amorphous Ni85B15 by ML-r²SCAN (remark: a learned potential made the glass) -> per-atom formation energy 0.02 eV per atom
trigonal Pb<sub>2</sub>TeO<sub>6</sub> (P312) by ML-HSE -> ε<sub>inf</sub> 4.65
monoclinic Ga<sub>2</sub>Al<sub>16</sub>AsP<sub>17</sub> (Pm) by ML-HSE -> ε<sub>inf</sub> 7.46
Sr2PdHfO6 (P63/mmc) by ML-r²SCAN -> formation energy from the elements -2.61 eV per atom
K2Cd2TiO6 (C2/m) by ML-r²SCAN -> effective mass of holes 2.58 m0
MoZr on amorphous ZrO2 with 7 O/nm² between them by ML-r²SCAN (remark: a learned potential made the glass) -> rigid work of separation 3.46 J/m²
KHfS2F (P21/m), Ca on K's site by ML-HSE (remark: further charges may be stable) -> (+1/0) donor level above the valence band 2.69 eV
Ta<sub>0.58</sub>Al<sub>0.42</sub>O<sub>0.715</sub>N<sub>0.91</sub> glass by ML-r²SCAN (remark: a learned potential made the glass) -> static k value 18.8